CdSnP2 (I-42d, #122), boron-for-tin substitution (BSn)
functional: ML-DFT-HSE06
remark: further charges may be stable
(0/-1) charge transition level above the VBM: 0.0 eV